Surrogate-model predictions

At the estimated r²SCAN+rVV10 level, KO (110) [Cmce]/LiC (112) [Immm] shows an interface separation energy of 0.7 J/m². According to estimated r²SCAN+rVV10, Ru (10-10) [P6₃/mmc]/Sr₂Si (001) [Pnma] (remark: this method failed a lab check: work of separation) has an interface separation energy of 2.8 J/m². At the estimated r²SCAN+rVV10 level, SiS₂ (010) [Ibam]/Na₂O (110) [Fm-3m] shows an interface separation energy of 0.3 J/m². At the estimated r²SCAN+rVV10 level, PdCu₃ (100) [Pm-3m]/Mo₂B (101) [I4/mcm] shows an interface separation energy of 3.9 J/m². At the estimated r²SCAN+rVV10 level, BiVO₄ (010) [C2/c]/CsO (010) [Immm] shows an interface separation energy of 0.7 J/m². According to estimated r²SCAN+rVV10, YPd₃ (110) [Pm-3m]/TiAl (110) [P4/mmm] has an interface separation energy of 3.8 J/m². According to estimated r²SCAN+rVV10, P4/mbm Ta3B2(110) on P6/mmm LaGa2(10-12) has an interface separation energy of 3.1 J/m². At the estimated r²SCAN+rVV10 level, P63/mmc Ti2AlN(0001) on P6/mmm TaB2(0001) shows an interface separation energy of 7.2 J/m². At the estimated r²SCAN+rVV10 level, the VSi₂ (0001)/Pt (001) interface (remark: this method has passed no lab check, and failed one on pairs that react) shows a work of interfacial separation per unit area of 5 J/m². At the estimated r²SCAN+rVV10 level, the Pt-terminated PtCoO₂ (0001)/Al (111) interface (remark: this method has passed no lab check, and failed one on pairs that react) shows a work of interfacial separation per unit area of 5.8 J/m². At the estimated r²SCAN+rVV10 level, Mo₂B (101) [I4/mcm]/HfB₂ (0001) [P6/mmm] shows an interface separation energy of 5.4 J/m². At the estimated r²SCAN+rVV10 level, AuZn (100) [Pm-3m]/Ge (100) [Fd-3m] (remark: this method failed a lab check: work of separation) shows an interface separation energy of 2 J/m². At the estimated r²SCAN+rVV10 level, CaSnO₃ (01-12) [R-3]/ZnAl₂O₄ (100) [Fd-3m] shows an interface separation energy of 2.7 J/m². At the estimated r²SCAN+rVV10 level, TaAs (103) [I4₁md]/Al (110) [Fm-3m] shows an interface separation energy of 1.6 J/m². According to estimated r²SCAN+rVV10, YSe (100) [Fm-3m]/W (100) [Im-3m] has an interface separation energy of 2 J/m². According to estimated r²SCAN+rVV10, NaI (100) [Fm-3m]/BeO (11-20) [P6₃mc] has an interface separation energy of 0.3 J/m². According to estimated r²SCAN+rVV10, Pm-3n Mo3Si(110) on Pm-3m SmRh(110) has an interface separation energy of 3.9 J/m². At the estimated r²SCAN+rVV10 level, Pm-3m NiAl(111) on Fm-3m SrCl2(110) (remark: this method failed a lab check: work of separation) shows an interface separation energy of 0.8 J/m². According to estimated r²SCAN+rVV10, LaCuO₃ (10-14) [R-3c]/Pt₃Si (10-1) [C2/m] has an interface separation energy of 2.6 J/m². At the estimated r²SCAN+rVV10 level, Cmc21 Ge2ON2(110) on Pnma Ca2GeO4(010) shows an interface separation energy of 2 J/m². At the estimated r²SCAN+rVV10 level, TaIr₃ (110) [Pm-3m]/KBr (110) [Fm-3m] (remark: this method failed a lab check: work of separation) shows an interface separation energy of 0.8 J/m². At the estimated r²SCAN+rVV10 level, TiRu (111) [Pm-3m]/Re (10-11) [P6₃/mmc] shows an interface separation energy of 5 J/m². According to estimated r²SCAN+rVV10, I4/mmm TaNi2(001) on Pnma Pt2Ge3(100) has an interface separation energy of 3.6 J/m². According to estimated r²SCAN+rVV10, Tc (0001) [P6₃/mmc]/GaAs (110) [F-43m] (remark: this method failed a lab check: work of separation) has an interface separation energy of 2.3 J/m². At the estimated r²SCAN+rVV10 level, Ni₂B (110) [I4/mcm]/V (110) [Im-3m] shows an interface separation energy of 5.1 J/m². According to estimated r²SCAN+rVV10, CuSe₂ (101) [Pnnm]/CoPt (001) [P4/mmm] has an interface separation energy of 2.7 J/m². According to estimated r²SCAN+rVV10, TaRu (111) [P4/mmm]/Ti₃InN (100) [Pm-3m] has an interface separation energy of 4.1 J/m². At the estimated r²SCAN+rVV10 level, La (0001) [P6₃/mmc]/Zr₂Si (101) [I4/mcm] shows an interface separation energy of 2.5 J/m². According to estimated r²SCAN+rVV10, NiAl (111) [Pm-3m]/GeS₂ (001) [P2₁/c] (remark: this method failed a lab check: work of separation) has an interface separation energy of 1.4 J/m². According to estimated r²SCAN+rVV10, Pd₃P₂S₈ (0001) [P-3m1]/MgAl₂C₂ (0001) [P-3m1] has an interface separation energy of 0.4 J/m². At the estimated r²SCAN+rVV10 level, Nb₃Ge (111) [Pm-3n]/BaMg₂Bi₂ (0001) [P-3m1] (remark: this method failed a lab check: work of separation) shows an interface separation energy of 1.9 J/m². At the estimated r²SCAN+rVV10 level, I4/mcm Hf2Si(101) on P63/mmc Ti3SiC2(0001) shows an interface separation energy of 3.7 J/m².